Provenance: each value below was estimated by a machine-learned model emulating the named method, and none was calculated or measured. Some random noise has been added.

The ML-predicted HSE06 data give the trap binding energy (last interstitial only, all species neutral, positive if trapped) for the defect in Ge (Fd-3m) made by adding vanadium at an interstitial site to a vacancy decorated with one Se on adjacent substitutional sites as 2.8 eV.
Going by ML-predicted HSE06, the neutral-state binding energy for interstitial Al directly beside Cl occupying one As site in InGaAs2 should be 0.3 eV.
What does ML-predicted HSE06 give for the defect-pair binding energy (all species neutral, positive for attraction) of Si on the Zr sublattice directly beside a single Zn atom replacing Zr in HfZrO4 (Pc)? 0.98 eV.
The short answer is that the ML-predicted r2SCAN best-site segregation energy for interstitial vanadium at the interface of WGe2 on Si(110) (remark: an idealized interface) is about -1.5 eV.
The defect-pair binding energy for one Pt atom in place of a host Si atom directly beside one W atom in place of a host Si atom in silicon (remark: all defects neutral), according to ML-predicted HSE06, is 0.8 eV.
For the binding energy (neutral pair relative to its separate neutral parts, positive if bound) for the Te-on-C substitution as a nearest neighbour of Cu on the C sublattice in diamond, the ML-predicted HSE06 value is 4.72 eV.
With ML-predicted r2SCAN+rVV10, the relaxed separation work for a film of Cr(110) on Y2O3(110) (bixbyite structure) with N at 7.6 atoms per nm² at the interface (remark: this method failed a lab check: a work of adhesion's change between two substrates) is 1.3 J/m2.
Entry for the complex formed when one Ni atom in an interstitial position joins the Ge3V complex in Si (Fd-3m): ML-predicted HSE06 neutral-interstitial binding energy = about 3.33 eV.
Density functional theory with ML-predicted HSE06 puts the pair binding energy for the Co-on-C substitution directly beside vanadium on a host lattice site in C (Fd-3m) (remark: all defects neutral) at 4.2 eV.
What does ML-predicted HSE06 give for the pairwise binding energy of a defect pair in SiGe, ordered as zinc blende (the real alloy is random) with a single S interstitial next to substitutional Sr on the Si site (remark: all defects neutral)? about 1.9 eV.
For the minimum segregation energy (interface minus semiconductor interior, at the most favourable site) for the AuCu/Si(001) heterointerface hosting one O atom in an interstitial position (remark: an idealized interface), the ML-predicted r2SCAN value is -0.2 eV.
Based on ML-predicted r2SCAN, the best-site segregation energy for Zn occupying one Si site in the interfacial region of Lu/Si(001) (remark: an idealized interface) is estimated at about -1.9 eV.
